Predictions of a model fitted to DFT for real and hypothetical materials (not simulated directly).

crystal; space group; case; method; remark; result
Al0.5625Ga0.4375N/In0.25Al0.5Ga0.25N heterojunction, coherently strained to (10−10)-oriented Al0.375Ga0.625N; -; -; ML-HSE06 + spin-orbit coupling; this method failed a lab check; hole barrier from the first layer into the second -0.38 eV
R-3m GeSb2Te4 (0001) with a Fm-3m KF (100) overlayer; -; -; ML-r2SCAN+rVV10 with HSE06 band edges; -; valence offset (film less substrate) -3.35 eV
Pd4AuSn; C2/m; -; ML-DFT (r2SCAN); -; shear modulus 38.7 GPa
V(110) on Hf-ended SrHfO3(101) (orthorhombic perovskite structure); -; -; ML-r2SCAN+rVV10 with HSE06 band edges; -; electron barrier 1.75 eV
Pnma Ru2Si (010)/Fdd2 Ag2O3 (010) contact; -; -; ML-r2SCAN+rVV10 with HSE06 band edges; this method failed a lab check; electron barrier 0.21 eV
Ti29O14Sb21; R-3; -; ML-DFT (r2SCAN); -; bulk modulus 90 GPa
P4_2/mnm MnO2 (110) with a P4/nmm SnO (001) overlayer, coincidence cell 2; -; -; ML-r2SCAN+rVV10 with HSE06 band edges; -; valence offset (film less substrate) 1.32 eV
Cu (copper); I4/mmm; dilute solid solution of aluminum; ML-DFT (r2SCAN); -; heat of solution from its element -0.76 eV
Ga2Te5 (digallium pentatelluride); I4/m; fluorine dopant on a tellurium site; ML-r2SCAN+rVV10 with HSE06 band edges; further charges may be stable; transition level above valence band (+1/0) 0.88 eV
monolayer Bi2Te3 on a NiAl (110) electrode; -; -; ML-r2SCAN+rVV10 with HSE06 band edges; this method failed a lab check; electron barrier -0.73 eV
Sc2Cr2Ni2N; P2_1/c; -; ML-DFT (r2SCAN); -; estimated band gap 0.00 eV
Mg2AsN3; C2/c; -; ML-hybrid DFT (HSE06); -; estimated band gap 3.34 eV
YNbB3; P222_1; -; ML-DFT (r2SCAN); -; formation energy -0.71 eV/atom
CsBaH3; Pnma; -; ML-DFT (r2SCAN); -; estimated band gap 3.00 eV
Ti2NbAlC; P4/mmm; (103) surface; ML-DFT (r2SCAN); -; work function 3.74 eV
Nb4CdC2Te; P-6m2; -; ML-DFT (r2SCAN); -; plasma frequency 3.68 eV